ML estimates for known or invented materials.

IrCu [P-6m2], Cu–Ir exchange defect, charge: 0 / ML-r2SCAN / defect formation energy E_form of a closely spaced antisite pair: 0.1 eV
Co2FeGa [Fm-3m], Ga–Fe exchange defect, charge: 0 / ML-r2SCAN / defect formation energy E_form of a closely spaced antisite pair: 0.5 eV
Ba6Mn3Cr5Ni5O26 [P-1], Cr–Mn exchange defect, charge: 0 / ML-r2SCAN+U / defect formation energy E_form of a closely spaced antisite pair: 0.2 eV
Pb2CdTeO6 [P21/c], Cd–Te exchange defect, charge: 0 / ML-r2SCAN / defect formation energy E_form of a closely spaced antisite pair: 2.8 eV
NaLaRh2O6 [Pmn21], La–Na exchange defect, charge: 0 / ML-r2SCAN / defect formation energy E_form of a closely spaced antisite pair: 0.5 eV
BiSb3Te6 [R-3m], Bi–Sb exchange defect, charge: 0 / ML-r2SCAN+rVV10 / defect formation energy E_form of a closely spaced antisite pair: 0.0 eV
Mn2ZnO4 [Fd-3m], Mn–Zn exchange defect, charge: 0 / ML-r2SCAN / defect formation energy E_form of a closely spaced antisite pair: 0.9 eV
SnAs4Se8 [F-43m], As–Sn exchange defect, charge: 0 / ML-r2SCAN+rVV10 / defect formation energy E_form of a closely spaced antisite pair: 0.6 eV
CsNpPuO6 [C2/m], Np–Pu exchange defect, charge: 0 / ML-r2SCAN / defect formation energy E_form of a closely spaced antisite pair: 0.2 eV
CuAuGeSe3 [Iba2], Cu–Au exchange defect, charge: 0 / ML-r2SCAN / defect formation energy E_form of a closely spaced antisite pair: 0.2 eV
Mn4OsRh2Se10 [P1], Rh and Mn on each other's sites, charge: 0 / ML-r2SCAN / defect formation energy E_form of a closely spaced antisite pair: 0.2 eV
Sr3Ca2Zn12Au23 [R-3m], Au–Sr exchange defect, charge: 0 / ML-r2SCAN / defect formation energy E_form of a closely spaced antisite pair: 1.8 eV
La4Mg7Pd6 [C2/m], La–Mg exchange defect, charge: 0 / ML-r2SCAN / defect formation energy E_form of a closely spaced antisite pair: 1.0 eV
CsCl-type iron monoaluminide, Al–Fe exchange defect, charge: 0 / ML-r2SCAN / defect formation energy E_form of a closely spaced antisite pair: 1.0 eV
Cr2CoO4 [Fd-3m], Co–Cr exchange defect, charge: 0 / ML-r2SCAN+U / defect formation energy E_form of a closely spaced antisite pair: 1.7 eV
CaHgTe2 [P2/m], Ca–Hg exchange defect, charge: 0 / ML-r2SCAN+rVV10 / defect formation energy E_form of a closely spaced antisite pair: 0.9 eV
KZn4(BO3)3 [P2/c], B–Zn exchange defect, charge: 0 / ML-r2SCAN / defect formation energy E_form of a closely spaced antisite pair: 2.0 eV
Pd2Pt [Pnma], Pt–Pd exchange defect, charge: 0 / ML-r2SCAN / defect formation energy E_form of a closely spaced antisite pair: 0.2 eV
CaZnS2 [P-4m2], Ca and Zn on each other's sites, charge: 0 / ML-r2SCAN / defect formation energy E_form of a closely spaced antisite pair: 0.3 eV
InAg2RhO4 [P-1], Ag–Rh exchange defect, charge: 0 / ML-r2SCAN / defect formation energy E_form of a closely spaced antisite pair: 2.8 eV
FeZn [Pmma], Fe–Zn exchange defect, charge: 0 / ML-r2SCAN / defect formation energy E_form of a closely spaced antisite pair: 0.4 eV
HfCoPt6 [P-4m2], Hf–Co exchange defect, charge: 0 / ML-r2SCAN / defect formation energy E_form of a closely spaced antisite pair: 0.2 eV
HfNTe [Pmmn], Hf–Te exchange defect, charge: 0 / ML-r2SCAN / defect formation energy E_form of a closely spaced antisite pair: 5.4 eV
MnCoGe [P-3m1], Co–Mn exchange defect, charge: 0 / ML-r2SCAN / defect formation energy E_form of a closely spaced antisite pair: 0.7 eV
Y2CrIr [P4/mmm], Ir–Cr exchange defect, charge: 0 / ML-r2SCAN / defect formation energy E_form of a closely spaced antisite pair: 0.3 eV
Ta5Ru3 [R-3m], Ta and Ru on each other's sites, charge: 0 / ML-r2SCAN / defect formation energy E_form of a closely spaced antisite pair: 0.6 eV
Ba2TiSiP4 [I-42d], Si–Ti exchange defect, charge: 0 / ML-r2SCAN+rVV10 / defect formation energy E_form of a closely spaced antisite pair: 1.0 eV
Ga7Ag3SnSe6S7 [P21/c], Ag and Ga on each other's sites, charge: 0 / ML-r2SCAN / defect formation energy E_form of a closely spaced antisite pair: 1.1 eV
Ti2Mn9Rh [P4/mmm], Mn–Rh exchange defect, charge: 0 / ML-r2SCAN / defect formation energy E_form of a closely spaced antisite pair: 0.1 eV
MgSiGe3O9 [C2], Si–Ge exchange defect, charge: 0 / ML-r2SCAN / defect formation energy E_form of a closely spaced antisite pair: -0.1 eV
Au2InGa [P21/m], Au–Ga exchange defect, charge: 0 / ML-r2SCAN / defect formation energy E_form of a closely spaced antisite pair: 0.4 eV
MnNiAs4 [Pmn21], Mn–Ni exchange defect, charge: 0 / ML-r2SCAN / defect formation energy E_form of a closely spaced antisite pair: 0.5 eV